Estimates, from a fitted model

# ML-estimated hardness [gigapascals]; ML-estimated highest Γ-point phonon frequency [cm⁻¹]; ML-estimated total thermal conductivity [W/m·K]; ML-estimated Debye characteristic temperature [K]
FeCoPdCr is 1.93 262 18.2 380
Ta₄Zn₃ is 8.4 316 18.5 340
Zr₃C₂ is 12.3 587 29.4 510
Yb₂Ni is 1.36 172 4.00 160
ZrNbTaTiVSi₅ [Fm-3m] is 10.9 449 9.2 490
AuAsTe is 2.83 211 1.64 180
Al₅Pd₆ is 6.4 343 44.1 350
Er₀.₅Nb₀.₅B₂ is 19.2 824 59 770
ZnFeNi [Fm-3m] is 2.46 267 42.9 360
Nb₀.₇Co₂.₃ is 9.2 291 27.6 430
BaK₂V₂CoO₈ is 3.70 929 1.57 350
HoMn₂Ge₂ is 4.27 279 5.0 330
BaCaPtH₆ [F-43m] is 2.44 1851 2.47 300
NdAu3B is 3.49 472 20.1 200
K₂PtF₄ is 1.38 519 1.37 230
PrNi4B [P6/mmm] is 7.6 507 29.0 400
AlCRh₃ is 5.3 587 5.5 400
Mn₆Nb₃Ga₅ is 5.7 293 9.1 410
Ag₂ZrO₂S [C2/m] is 2.60 627 0.63 250
PtRhZr is 6.1 242 11.0 310
Y₀.₉₄La₀.₀₆B₆ is 25.1 1299 46.9 700
Ba₂TbTaO₆ [Fm-3m] is 7.6 823 2.84 410
CuSb₂Ir is 4.81 218 20.9 220
Ho₅Cd₅Ga₁₂Fe₄Si₆ is 5.0 364 10.0 310
HfGe₇Sb₆Te₁₅S₄ is 0.94 251 0.477 190
Gd₂TeS₂ is 2.57 288 1.81 220
Fe0.3006Ru0.7014Ni0.993Cu0.004Co0.002 is 1.89 263 48.9 430
Ti₀.₉₄₅Sc₀.₀₅₅ is 2.29 258 15.8 400
FeAlNi is 4.31 358 25.1 430
Cu1.1Rh0.083Pt0.747Pd0.14Bi0.97S2.96 is 1.48 353 1.14 220
Y(CrSi)₂ [I4/mmm] is 6.2 399 20.3 460
LuBIr3 [Pm-3m] is 10.9 502 16.8 300